Estimates from a network trained on simulations.

Calculations on CaCuSn2 in P21/m with ML-r²SCAN yield a resistivity ρ at 300 K of 25.2 μΩ cm.
With ML-r²SCAN, we obtain for RbInAs (rubidium indium arsenide) in No. 14 (remark: without LO-TO splitting) a highest phonon wavenumber at q = 0 (without LO–TO splitting) of 211 cm-1.
With ML-r²SCAN, we obtain for intermetallic ZrPd₂In₂ in No. 25 a resistivity ρ at 300 K of 31.3 μΩ cm.
Calculations on P63/mmc MgMoN2(10-10) on Cmce Ta3I7(001) with ML-r2SCAN+rVV10 (remark: this method failed a lab check) yield a separation work of 0.39 J/m^2.
Calculations on the (112) surface of Al2PI2Br in I-42d with ML-r²SCAN yield an ionisation energy of 6.00 eV.
Calculations on Zr₀.₄₁La₀.₃₇Al₀.₂₂Ox glass with ML-r2SCAN with HSE06's shift (remark: a learned potential made the glass; this method failed a lab check) yield an estimated Tauc-plot optical bandgap of 5.34 eV.
Calculations on the (102̄) face of LaBiSnS₅ (lanthanum bismuth tin sulfide) in No. 11 (from the bulk band edges) with ML-r2SCAN+rVV10 yield an ionisation energy of 5.98 eV.
Calculations on a vacant As site (VAs) in C₆H₉AsO₆ in No. 161 with ML-HSE06 (remark: further charges may be stable) yield an ε(0/-) − Ev of 3.17 eV.
With ML-r2SCAN+rVV10, we obtain for CsRb₂Br₄ (cesium rubidium bromide) in No. 55 an estimated energy band gap of 1.00 eV.
With an ML model of a dielectric-dependent hybrid+SOC, we obtain for CaSnO3/Sr0.5Pb0.5SnO3 on NdAlO3(001) (remark: this method failed a lab check) a VBO (CaSnO₃ − Sr₀.₅Pb₀.₅SnO₃) of -1.47 eV.
With ML-RPBE, we obtain for the (001) face of LiBiI₄ (lithium bismuth iodide) in No. 10 a DFT-RPBE adsorption energy E_ads of O of 2.35 eV.
With ML-r2SCAN+rVV10, we obtain for Al₀.₆₇Sn₀.₁₇Ga₀.₁₁P₀.₀₅Ox glass (remark: a learned potential made the glass) a density ρ of 4.13 g/cm³.
With ML-r2SCAN+rVV10, we obtain for CsSmGeS4 in P212121 (remark: without LO-TO splitting) a highest phonon wavenumber at q = 0 (without LO–TO splitting) of 427 cm-1.
Calculations on InAs0.3125P0.6875/AlAs0.25Sb0.75 on In0.25Al0.75P(001) with ML-HSE06+SOC (remark: this method failed a lab check) yield a CBO (AlAs₀.₂₅Sb₀.₇₅ − InAs₀.₃₁₂₅P₀.₆₈₇₅) of 0.16 eV.
Calculations on C₁₄H₉F₃N₃ in No. 2 with ML-HSE06 yield an electronic part of the relative permittivity (εel) of 2.93.
Calculations on the (011̄2) face of Na₄Bi₃NbO₁₂ (sodium bismuth niobium oxide) in No. 148 with ML-r²SCAN yield an ionisation energy of 5.99 eV.